Estimates, from a fitted model

# ML-estimated band gap [eV]; ML-estimated bulk modulus [GPa]
MgTcO3 = 1.32 174
ScSbSe3 (space group Pnma) = 1.02 38.0
K3SrC4N5 = 5.93 17.8
KNb0.83Ta0.17O3 = 3.24 124
K10Zn3.9Hg0.1Ge4S17 = 3.23 25.5
In0.98Ga1.02HgSe4 = 1.73 36.6
Ca0.05Mg0.95Cl2 = 7.53 25.2
Na0.96Ag0.04CeS3 = 2.01 42.2
AgBiSe0.8S0.36O0.24Te0.6 = 0.45 53
Lu0.99Ce0.01PO4 = 8.74 173
Sc2SmCl8 = 4.72 22.1
Hf0.19Pd0.81S2 = 0.96 49.7
Cd4GeS6Mn0.0001Co0.005 = 2.50 45.7
RhAsSe = 1.03 148
HoNaAs2S6 = 2.16 32.2
SnRbSbO4 (space group P21/c) = 3.39 42.0